Machine-learning estimates, not calculations

[ML-estimated r²SCAN+rVV10] cubic C(110) covered by orthorhombic MgSiN2(010): work of separation = 2.19 J/m²
[ML-estimated r²SCAN+rVV10] rhombohedral B6P(01-12) covered by orthorhombic Ag3Sn(100) (remark: this method failed a lab check: work of separation): work of separation = 2.13 J/m²
[ML-estimated r²SCAN+rVV10] cubic Ir3Ge7(100) covered by tetragonal CoPt(001): work of separation = 3.58 J/m²
[ML-estimated r²SCAN+rVV10] cubic Pt(100) covered by hexagonal Tl(10-10): work of separation = 2.99 J/m²
[ML-estimated r²SCAN+rVV10] P4/nmm PaAs2(001) on R-3m NaHoS2(10-14) (remark: this method failed a lab check: work of separation): work of separation = 1.06 J/m²
[ML-estimated r²SCAN+rVV10] tetragonal SrZnF4(101) covered by monoclinic Ag2ZnSiS4(010): work of separation = 0.57 J/m²
[ML-estimated r²SCAN+rVV10] orthorhombic SrV2O6(100) covered by hexagonal YCu5(10-10) (remark: this method failed a lab check: work of separation): work of separation = 1.56 J/m²
[ML-estimated r²SCAN+rVV10] cubic Pb(111) covered by cubic CoSi2(110): work of separation = 1.8 J/m²
[ML-estimated r²SCAN+rVV10] cubic ScAl3(111) covered by cubic LaPb3(110): work of separation = 1.5 J/m²
[ML-estimated r²SCAN+rVV10] P2/c GdTaO4(11-1) on Fm-3m Rb2PtCl6(100): work of separation = 0.28 J/m²
[ML-estimated r²SCAN+rVV10] cubic C(110) covered by cubic HfRu(100) (remark: this method failed a lab check: work of separation): work of separation = 5.43 J/m²
[ML-estimated r²SCAN+rVV10] Im-3m Mo(110) on Fm-3m AgBr(111) (remark: this method failed a lab check: work of separation): work of separation = 1.65 J/m²
[ML-estimated r²SCAN+rVV10] rhombohedral RbTmO2(0001) covered by cubic Rb2PtCl6(111): work of separation = 0.5 J/m²
[ML-estimated r²SCAN+rVV10] cubic Co2MnGe(110) covered by cubic MgAg(110): work of separation = 2.63 J/m²
[ML-estimated r²SCAN+rVV10] orthorhombic Sr2Si(100) covered by hexagonal BeO(0001)A: work of separation = 1.29 J/m²
[ML-estimated r²SCAN+rVV10] P21/m ZrSe3(001) on P-4m2 Ga2AsP(112) [zincblende (110)]: work of separation = 0.36 J/m²